Calculated results with some random noise added

At the approximate HSE06 level, the Nb_Hf-V_O complex in monoclinic HfO2 [P21/c] shows a binding energy (positive if they attract) (Fermi level at the conduction band's bottom) of 0.61 eV.